Estimated by a model fitted to DFT

compound & symmetry & case & functional & migration barrier [eV] \\
\hline
SiC & F-43m & Ti migration by the interstitial mechanism, 3C, charge +1 & ML-HSE06 hybrid DFT & 2.18 \\